Compound & Symmetry & Theory & Remark & Result \\
\hline
SSb$_{2}$O$_{5}$ & Pnma & ML-r2SCAN+U & - & effective mass of holes 2.21 mₑ \\
Ta$_{0.58}$La$_{0.42}$O$_{2.08}$ glass & - & ML-r2SCAN+rVV10 & a learned potential made the glass & ρ 7.32 g/cc \\